# Machine-learning estimates for possibly hypothetical materials (not first-principles results)

Q: What does ML-r²SCAN+rVV10 give for Pnma SrRuO3(100) on F-43m ZnTe(110) (remark: this method failed a lab check)?
A: The ideal work of separation (W_sep) is 0.91 J/m^2.

Q: What does ML-r²SCAN+rVV10 give for ScB2(0001) (P6/mmm) grown on SrMoO4(001) (I4_1/a) (remark: this method failed a lab check)?
A: The ideal work of separation (W_sep) is 2.50 J/m^2.